These calculated values have been blurred a little, so none is exact

Crystal, Space group, Case, Method, Remark, Result
monoclinic HfO2, -, S_O-Ta_Hf complex, approximate HSE06, the host may rearrange around S_O–Ta_Hf(+7); S_O–Ta_Hf(+7) may not be converged; S_O–Ta_Hf(+5) may not be converged; the host may rearrange around S_O–Ta_Hf(+5); a level of S_O–Ta_Hf may be missing, +7/+5 charge-state transition energy above the VBM 0.91 eV
2H-MoS2, -, C_S-Se_S complex, approximate HSE06, -, binding energy of the neutral pair -0.22 eV
diamond (C), -, nearest-neighbour configuration of Mg occupying one C site and a single N atom replacing C, approximate HSE06, -, binding energy (Fermi level at the conduction band's bottom) 1.93 eV
α-Al2O3, R-3c, nearest-neighbour pair of a single C atom replacing O and C on the Al sublattice, approximate HSE06, the host may rearrange around C_Al–C_O(+4); a level of C_Al–C_O may be missing, energy of the +4/+3 transition above the valence band top 1.32 eV